In place of calculations or measurements, all entries below give a machine-learned model's estimate of what the named method would yield. Some random noise has been added.

Entry for an interface between iron germanide and germanium(001) containing the Ag_i defect (remark: an idealized interface): surrogate r²SCAN minimum segregation energy (interface minus semiconductor interior, at the most favourable site) = about -1.71 eV.
[surrogate HSE] The Eb (positive if bound) for neutral pair from neutral constituents for a ruthenium–magnesium defect pair (Ru_Ge–Mg_Ge) in diamond-cubic Ge (Fd-3m) is 0.91 eV.
When the CuAu(101)-on-lithium fluoride (001) (rock salt type) interface carrying 10.1 Mn atoms per square nanometre (remark: not checked against measurements) is treated with surrogate r²SCAN, the relaxed film-substrate work of separation is 0.94 J m-2.
Evaluating the segregation energy per atom (most stable interface position minus a position inside the semiconductor) for Pt at an interstitial site sitting between the yttrium dicarbide (relaxed from COD 1532420) film and the silicon(110) surface (remark: an idealized interface) with surrogate r²SCAN gives -2.91 eV.
Evaluating the relaxed film-substrate work of separation for the tantalum(110)/Al-ended Ti₂AlN(0001) (211 MAX type) interface after the addition of B at an areal density of 2.6 nm^-2 (remark: not checked against measurements) with surrogate r²SCAN gives 3.8 J m-2.
Method: surrogate r²SCAN; property: segregation energy (energy change on moving the dopant from inside the semiconductor to its most stable interface site); structure: the Fe interstitial in the interfacial region of tungsten digermanide/silicon(110) (remark: an idealized interface); value: about -1.7 eV.
Question: For a defect pair of B substituting for Ge and Pt substituting for Ge ($\mathrm{B_{Ge}}$–$\mathrm{Pt_{Ge}}$) in zinc-blende Si$_{0.5}$Ge$_{0.5}$ (F$\bar{4}$3m, #216, modeled as an ordered alloy), what is the binding energy E$_{b}$ for neutral pair from neutral constituents (energy cost of separating the pair) in surrogate HSE? Answer: -0.1 eV.
Within surrogate HSE, the binding energy (positive if they attract) (between neutral defects) for a complex of nickel incorporated on the boron sublattice and molybdenum in an interstitial position in cubic boron arsenide comes to about 1.5 eV.
Q: What is the surrogate r²SCAN segregation energy per dopant atom for one Ni atom in an interstitial position sitting between the ZrVSi (relaxed from COD 9008332) film and the silicon(110) surface (remark: an idealized interface)? A: -1.72 eV.
For a system consisting of the interface between rhodium(001) and lanthanum oxide (0001) (A-type sesquioxide type) containing 10.3 N atoms per square nanometre (remark: not checked against measurements), the surrogate r²SCAN relaxed separation energy per unit area is 0.5 J m-2.
In the case of the cobalt(0001)/zirconia(001) (baddeleyite structure) boundary decorated with 8.7 atoms/nm² of S (remark: this method failed a lab check: a work of adhesion's change between two substrates), the relaxed separation work (lower of the values for leaving the impurity on the film or on the substrate) from surrogate r2SCAN+rVV10 is 0.5 J m-2.
Surrogate HSE | the vacancy–Se complex (V_Si–Se_Si) in zinc-blende SiGe (F-43m, no. 216, ordered alloy structure) | Eb (neutral pair from neutral constituents, positive means attraction) | 2.3 eV
This section concerns the In_W substitutional defect with Si substituting for Se as its nearest neighbour in 1L-WSe₂ (remark: all defects neutral), whose defect-defect binding energy in surrogate HSE is about 1.62 eV.
The surrogate r²SCAN value of the dopant segregation energy (positive if the dopant prefers the semiconductor interior to every interface site) for one Ti atom in an interstitial position at the a-Si₀.₇Ge₀.₃O₂/silicon(001) interface (remark: an idealized interface; a learned potential made the glass) is -2.9 eV.
For one Ni atom in an interstitial position at an interface site in the ScNiSi/silicon(001) stack (remark: an idealized interface), the surrogate r²SCAN segregation energy (final minus initial energy as the dopant leaves the semiconductor interior for the best interface site) is -1.2 eV.
Based on surrogate r²SCAN, the segregation energy (dopant energy at the best interface site minus that inside the semiconductor) for Ge on a host lattice site at the interface of silicon(111) with an overlayer of pentatungsten trisilicide (remark: an idealized interface) is estimated at -0.05 eV.
If you need the pair binding energy for neutral pair from neutral constituents (positive means attraction) for the Fe_Si-Pt_i associate in diamond cubic elemental silicon (Fd-3m, no. 227), surrogate HSE gives 1.49 eV.
